Machine-learning estimates, not calculations

zinc-blende GaAs [F-43m], nearest-neighbor pair of a Cr_i interstitial and Mn in place of one Ga atom | estimated HSE06 | charge-neutral pair binding energy: 1.58 eV
3C-SiC [F-43m], Sc on the Si sublattice next to C occupying one Si site | ML-predicted HSE06 | Fermi-level-dependent binding energy at the valence band's top: 0.85 eV
α-quartz SiO2, Sn on Si's site next to interstitial Fe | estimated HSE06 | energy lowering upon pairing, Sn_Si(0) + Fe_i(0) → Sn_Si–Fe_i(0): 0.99 eV
θ-Al2O3 [C2/m], Ba on Al's site next to F on O's site | surrogate HSE06 (remark: shallow levels aren't counted) | thermodynamic 0/-2 level above the valence band: 6.24 eV
hexagonal BN, Be-on-B substitution paired with the Na_B substitutional defect at nearest-neighbour distance | ML-estimated HSE06 (remark: shallow levels aren't counted) | (-2/-3) level measured from the valence band maximum: 4.17 eV
rhombohedral LaAlO3 [R-3c], one Ca atom in place of a host La atom next to the Zr_La substitutional defect | estimated HSE06 | stabilization energy of the pair in Ca_La(-1) + Zr_La(+1) → Ca_La–Zr_La(0): 0.22 eV
hafnon, HfSiO4, nearest-neighbour configuration of C at a site normally held by O and an extra N atom between lattice sites | estimated HSE06 | binding energy (positive if they attract) (Fermi level at mid-gap): 3.19 eV
ZrO2, Fe(i) in charge state +2, tetragonal | surrogate r2SCAN | diffusion barrier: 2.14 eV
2H-MoS2 [P63/mmc], substitutional Zn on the Mo site adjacent to a vacant Mo site | ML-estimated HSE06 (remark: shallow levels aren't counted) | energy of the 0/-1 transition above the valence band top: 0.24 eV
rutile GeO2, first-neighbour pair formed by the Ni interstitial and an extra C atom between lattice sites | estimated HSE06 | binding energy when E_F lies at the valence band's top: -3.46 eV
β-Si3N4, Mg on Si's site next to Zr on Si's site | ML-predicted HSE06 (remark: shallow levels aren't counted) | E(0/-1) − E_VBM: 0.92 eV
wurtzite GaN [P63mc], P on N's site next to Te on N's site | ML-HSE06 (remark: shallow levels aren't counted) | transition level above valence band (+2/+1): 0.54 eV
polar orthorhombic HfO2, complex of Lu on the Hf site and a missing O atom | estimated HSE06 (remark: shallow levels aren't counted) | thermodynamic charge transition level (+1/0) from the valence band: 3.94 eV
Ge-I, Sn_Ge-F_i pair | surrogate HSE06 | equilibrium binding energy at the valence band's top: -0.02 eV
diamond cubic Si, nearest-neighbor pair of a Si vacancy and Ag replacing a Si atom | surrogate HSE06 (remark: shallow levels aren't counted) | -1/-2 level, VBM-referenced: 1.1 eV
zinc-blende InP, N on the P site beside a Cl_P substitution | ML-HSE06 (remark: shallow levels aren't counted) | (+1/0) level measured from the valence band maximum: 1.08 eV
bixbyite In2O3 [Ia-3], extra Be atom between lattice sites adjacent to a single Zr atom replacing In | ML-HSE06 | energy lowering upon pairing, Zr_In(+1) + Be_i(+2) → Zr_In–Be_i(+3): -0.73 eV
tetragonal SrTiO3, complex of one Nb atom in place of a host Ti atom and Hf on the Ti sublattice at nearest-neighbour separation | ML-HSE06 | binding energy when E_F lies at mid-gap: -0.13 eV
wurtzite AlN, interstitial C next to a Na atom at an interstitial site | ML-HSE06 (remark: shallow levels aren't counted) | transition level above valence band (+2/+1): 1.7 eV
zinc-blende AlAs [F-43m], 1NN complex of Mn at an interstitial site with Nb substituting for Al | ML-HSE06 | energy lowering upon pairing, Nb_Al(+1) + Mn_i(+1) → Nb_Al–Mn_i(+2): 0.12 eV
hexagonal La2O3, Sb replacing a La atom paired with substitutional Si on the O sublattice | ML-predicted HSE06 | binding energy (positive if they attract) (Sb_La(+2) + Si_O(+2) → Sb_La–Si_O(+4)): 1.55 eV
zinc-blende ZnS [F-43m], nearest-neighbor pair of interstitial nitrogen and sodium at a zinc site | ML-predicted HSE06 (remark: shallow levels aren't counted) | transition level above valence band (-1/-2): 2.09 eV
SiGe, ordered as zinc blende (the real alloy is random), Na on Si's site next to interstitial N | estimated HSE06 | binding energy in the neutral charge state: 1.19 eV
C [Fd-3m], N_i interstitial beside an extra, interstitial nitrogen atom | estimated HSE06 | association energy for N_i(+1) + N_i(+1) → N_i–N_i(+2): 2.56 eV
HfZrO4 [Pc], Ba on Zr's site next to Be on Hf's site, an ordered alloy | ML-HSE06 (remark: shallow levels aren't counted) | transition level for 0/-2 relative to the VBM: 1.5 eV
β-Ga2O3, nearest-neighbor pair of interstitial nitrogen and tungsten in place of one gallium atom | ML-HSE06 (remark: shallow levels aren't counted) | +1/0 thermodynamic level (from VBM): 2.93 eV
TiO2 [P42/mnm], vacancy-mediated I diffusion, rutile, on O's site, paired with a vacancy of O, charge +3 | surrogate HSE06 | migration barrier: 2.05 eV
bixbyite Y2O3, extra, interstitial Li atom beside interstitial Fe | ML-estimated HSE06 | energy gain upon Fe_i(+2) + Li_i(+1) → Fe_i–Li_i(+3): -0.42 eV
ZrSiO4 [I41/amd], Na on Si's site next to Zn on Zr's site | ML-HSE06 | energy released by the reaction Na_Si(0) + Zn_Zr(-1) → Na_Si–Zn_Zr(-1): 1.81 eV
romarchite (SnO), P_Sn substitutional defect directly beside a vacancy left by a missing O atom | ML-estimated HSE06 (remark: shallow levels aren't counted) | location of ε(+1/-1) above the valence band edge: 0.57 eV
zinc-blende GaP [F-43m], extra, interstitial chlorine atom beside substitutional tin on the gallium sublattice | surrogate HSE06 | binding energy with pair and constituents neutral: 1.59 eV
orthorhombic Si2N2O, Al substituting for Si next to substitutional Lu on the Si sublattice | ML-estimated HSE06 | pair binding energy at total charge -1: 0.32 eV